According to ML-r²SCAN+rVV10, a CaSe(100)/K3OI(100) junction has an interface dipole of 2.03 eV.
At the ML-r²SCAN+rVV10 level, a RuAl2(101)/InP(111)B junction shows an interface dipole of -0.44 eV.
According to ML-r²SCAN+rVV10, a SiC(100) [F-43m]/Li2S(110) junction has an interface dipole of 2.53 eV.
According to ML-r²SCAN+rVV10, a Li3TaO4(001)/Y6WO12(10-11) junction has an interface dipole of 0.59 eV.
At the ML-r²SCAN+rVV10 level, Fm-3m TiN(100) on I41/a CaMoO4(001) shows an interface dipole of -1.05 eV.
According to ML-r²SCAN+rVV10, Cmcm YGe3(010) on Imm2 SrSi6N8(010) has an interface dipole of -1.24 eV.
At the ML-r²SCAN+rVV10 level, Fm-3m Ni(111) on P63mc InN(10-10) shows an interface dipole of 0.35 eV.
According to ML-r²SCAN+rVV10, I-4 ZnIn2Te4(100) on Fddd Sc2S3(001) has an interface dipole of -0.09 eV.